Machine-learning estimates for real and hypothetical materials (not first-principles results)

Within ML-r2SCAN+U, MgNiGeO4 in Imma is found to have a hole mass of 2.4 m_0.